# ML estimates (not calculations)

formula	symmetry	method	remark	result
amorphous indium-tantalum-selenium (48 at.% In, 28 at.% Ta and 24 at.% Se)	-	ML-r²SCAN+rVV10	a learned potential made the glass	energy of formation from the elements -0.1 eV/atom
CuIn$_{2}$Sc$_{3}$	P4/mmm	ML-r²SCAN	-	elastic shear modulus 41 GPa
N$_{8}$Nb$_{3}$Sc$_{3}$Ti	R-3m	ML-r²SCAN	-	predicted E$_{gap}$ 0.0 eV
amorphous germanium-silicon-selenium (28 at.% Ge, 21 at.% Si and 51 at.% Se)	-	ML-r²SCAN+rVV10	a learned potential made the glass	E 27 GPa
Mo(110)/bismite-type Bi$_{2}$O$_{3}$(−101)	-	ML-r²SCAN+rVV10 with HSE06 band edges	-	Schottky barrier height for electrons 1.2 eV
amorphous SiO$_{2}$/HfO$_{2}$ with a mixed-oxide dipole layer (75% Sc, 25% Nb)	-	ML-r²SCAN	a learned potential made the glass; this method failed a lab check; the HfO2 is largely crystalline	ΔVt -0.10 V
BeMg$_{4}$S$_{5}$(210) slab	I-4	ML-r²SCAN	-	ionization potential 6.6 eV
a-Bi$_{22.9}$Si$_{8.8}$Al$_{6.5}$O$_{61.8}$	-	ML-r²SCAN	a learned potential made the glass	static relative permittivity ε$_{r}$ 17